Estimates from a network trained on simulations for materials that may not exist (not first-principles results).

formula & symmetry & method & elastic stiffness constant C$_{11}$ [GPa] \\
\hline
Fe$_{3}$GaO$_{6}$ & Cmc2$_{1}$ & ML-r2SCAN meta-GGA & 247 \\
FrAm$_{2}$Sc$_{3}$NCl$_{11}$ & P2 & ML-r2SCAN+rVV10 & 51 \\
PdPt$_{4}$Zn$_{5}$ & P4/mmm & ML-r2SCAN meta-GGA & 309 \\
K$_{2}$Ru(NO$_{3}$)$_{6}$ & P2$_{1}$/c & ML-r2SCAN meta-GGA & 22 \\
MgZn$_{2}$Fe$_{14}$Ni$_{3}$ & Imm2 & ML-r2SCAN meta-GGA & 225 \\
Ag2CdSiS3Se & Cm & ML-r2SCAN+rVV10 & 84 \\
CsBiCuCl$_{5}$ & C2/c & ML-r2SCAN+rVV10 & 35 \\
CsP$_{2}$AtO$_{8}$ & C2/m & ML-r2SCAN meta-GGA & 56 \\
TmCoTeO6 & P-31c & ML-r2SCAN+U & 331 \\
Ba$_{2}$VF$_{6}$ & P2$_{1}$/c & ML-r2SCAN+U & 64 \\
Sr$_{16}$B$_{16}$IrPd$_{7}$ & I-4m2 & ML-r2SCAN meta-GGA & 100 \\
BaSrZrO4 & P63/mmc & ML-r2SCAN meta-GGA & 205 \\